Rb3KZn2Sn2 (Pm) was studied in ML-DFT (r2SCAN), where its lattice contribution to the static dielectric constant equals 4.23.

Within ML-r2SCAN+U and PBEsol+U, ZnCo6HgS8 (P-43m) is found to have a lattice contribution to the static dielectric constant of 2.33.

SrCuO2 (Cmmm) was studied in ML-PBEsol+U, where its lattice contribution to the static dielectric constant equals 7.3.

CaCr2O4 (Pmmn) was studied in ML-r2SCAN+U and HSE06, where its lattice contribution to the static dielectric constant equals 5.4.

K2NaMnO4 (Fddd) was studied in ML-r2SCAN+U and HSE06, where its lattice contribution to the static dielectric constant equals 6.2.

ZnRh2Te4 (Fd-3m) was studied in ML-r2SCAN and r2SCAN+rVV10, where its lattice contribution to the static dielectric constant equals 0.99.

Within ML-DFT (r2SCAN), Cu2MgSnSe3S (Cm) is found to have a lattice contribution to the static dielectric constant of 2.40.

Within ML-r2SCAN and r2SCAN+rVV10, BaSe2 (C2/c) is found to have a lattice contribution to the static dielectric constant of 4.9.

Pr2GeO4(CN2) (P-1) was studied in ML-DFT (r2SCAN), where its lattice contribution to the static dielectric constant equals 8.5.

Within ML-DFT (r2SCAN), BaI2Cl8 (I-4) is found to have a lattice contribution to the static dielectric constant of 5.0.

Within ML-DFT (r2SCAN), Ti9Mn2Pb3Se24O2 (R3) is found to have a lattice contribution to the static dielectric constant of 26.6.

Within ML-r2SCAN and r2SCAN+rVV10, MgBeSeS (P3m1) is found to have a lattice contribution to the static dielectric constant of 2.72.

LaSiN2F (C222_1) was studied in ML-DFT (r2SCAN), where its lattice contribution to the static dielectric constant equals 13.8.

Within ML-r2SCAN and r2SCAN+rVV10, MgGa2S2Se2 (C2) is found to have a lattice contribution to the static dielectric constant of 2.83.

CaZnCd2C4O12 (P-1) was studied in ML-DFT (r2SCAN), where its lattice contribution to the static dielectric constant equals 5.9.

Rb3GaAs2 (C2/c) was studied in ML-r2SCAN and r2SCAN+rVV10, where its lattice contribution to the static dielectric constant equals 5.0.